Estimates, from a fitted model

For each compound: ML-estimated band-gap energy [eV]; ML-estimated melting point [K]
Al0.87Ga0.13As0.56Sb0.44: 1.55 1378
Y0.94In1.06O3: 3.67 2334
orthorhombic Ag3NbTe4 (#31): 1.40 1001
Y0.9P0.1N0.83O0.15: 2.31 2217
Rb3IO4: 4.16 944
RuSi0.95Al0.05: 0.41 1996
VGe4.25C0.75O5 (C2/c): 1.87 1107
Be2P4SiSn: 1.79 1610
CuGaP2Se6: 1.74 863
Cl3La3O6S: 5.93 1541
Cu2CdGeS2.32Se1.68: 1.72 1155
La2O6PtSr: 2.28 2226
InP0.9Sb0.1: 1.12 1186
Cs2Ti0.39Sn0.61Br6: 2.02 778
Lu0.91Yb0.09VO4: 3.80 2045
Na0.1LaLi0.9W2O8: 4.26 1485
GaTe0.84Se0.16: 1.54 1084
Cl4Cu3Te2Zn: 2.03 725
Er2Rb2S6Si: 3.26 1492
K3Ta3(LaO6)2: 4.25 1869
Cs2Ti0.26Sn0.74F6: 5.80 837
Bi2Rb2Se5Zn: 1.26 1014
orthorhombic Ba3P4S16Sm2 (#60): 3.26 1264
ErGd0.04Bi0.96W2O9: 3.32 1479